Formula & Symmetry & Method & Result \\
\hline
orthorhombic Ba2ScGa2Ge2 & Immm, #71 & ML-r²SCAN & imaginary dielectric function ε_2(633 nm) 15.9 \\
monoclinic CaY2Zr3Sb6 & C2/m, #12 & ML-r²SCAN & C13 52 GPa \\
rhombohedral MgNi7As8O28 & R-3, #148 & ML-r2SCAN+U & average phonon frequency 411 cm⁻¹ \\
CoInTe4 & R3m & ML-r2SCAN+rVV10 & reflection dip wavelength λ_dip 572 nm \\
La4Ni3Si & Pmm2 & ML-r²SCAN & minimum Drude plasma frequency over polarization directions 1.83 eV \\
trigonal CsMgCrF6 & P-31c, #163 & ML-r2SCAN+U shifted to the HSE06 gap & real part of the complex refractive index at 589 nm 1.43 \\
monoclinic VAg2O7 & P21, #4 & ML-r2SCAN+U and HSE06 & high-frequency polarizability α_∞ 19.2 Å³ per formula unit \\
monoclinic TeH2SeO6F2 & Pc, #7 & ML-r2SCAN+rVV10 & hole effective mass along the c axis 4.6 m_e \\